{"compound": "orthorhombic BaBrFOZn", "space_group": "#67", "system": "temp. 300 K", "method": "ML-r²SCAN", "lattice thermal conductivity without isotope scattering [W/(m K)]": 1.58}
{"compound": "rhombohedral Mg3O6W", "space_group": "#148", "system": "temperature: 300", "method": "ML-r²SCAN", "κL (avg., isotopically pure, 300 K, r2SCAN-BTE) [W/(m K)]": 3.4}
{"compound": "tetragonal Li15NbNi2O12", "space_group": "#81", "system": "temp. 300 K", "method": "ML-r²SCAN", "lattice thermal conductivity without isotope scattering [W/(m K)]": 4.0}
{"compound": "hexagonal ordered Hg0.5Zn0.5S", "space_group": "#194", "system": "temp. 300 K", "method": "ML-r²SCAN", "lattice thermal conductivity without isotope scattering [W/(m K)]": 2.72}